# Approximate values from a learned model for materials that may not exist (not calculations)

ML-HSE06 predicts that interstitial H in MgHgSe2 in P3m1 (remark: further charges may be stable) has a trap level Et − Ev (0/+1) of 1.19 eV.